Ni(001) bonded to VN(001) (rock salt structure) by ML-r²SCAN+rVV10 (remark: this method failed a lab check) => work of separation 2.8 J/m²
tetragonal barium rhodium tin germanide (BaRhSn2Ge) [I4mm] by ML-DFT-r2SCAN => estimated band gap 0.0 eV
amorphous silicon titanium yttrium oxynitride (Ti/(Si+Ti+Y) = 0.18, Y/(Si+Ti+Y) = 0.13, N/(N+O) = 0.26) by ML-DFT-r2SCAN (remark: a learned potential made the glass) => estimated gap with tail states 2.3 eV
Rb2Sc2SiS6 [C2/m] by ML-r²SCAN+rVV10 => electron effective mass 0.9 electron masses
GaAs/AlAs0.25P0.75 on AlAs(001) by ML-HSE06 + SOC (remark: this method failed a lab check) => hole barrier from the first layer into the second 0.8 eV
cubic zirconium titanium nitride (ZrTi7N8) [Fm-3m] by ML-DFT-r2SCAN => formation energy -1.9 eV per atom
NaAcTe2 [R-3m] by ML-r²SCAN and r²SCAN+rVV10 => static dielectric constant 13
Ag host with O solute at T = 700 K by ML-DFT-r2SCAN => free energy of segregation to grain boundaries -0.3 eV
rhombohedral barium arsenate [R-3m], barium monovacancy (V_Ba), at the chemical potential limit most favorable to the defect by ML-r²SCAN with HSE06 band edges (remark: further charges may be stable) => formation energy with Fermi level in mid gap -0.4 eV
YRh5 on CdSe(000-1) by ML-DFT-r2SCAN => interface energy -0.5 J/m²
rhombohedral rhodium telluride (Rh3Te8) [R-3], (11-20) surface plane by ML-RPBE => adsorption energy of OOH by RPBE 4.0 eV
tetragonal Ti2Si2AsTe(101) surface [P4/nmm] by an ML model of the study of adsorption in HSE06+D4 (starting from r²SCAN+rVV10's structures) => adsorption energy of HCOO by HSE06+D4 -2.5 eV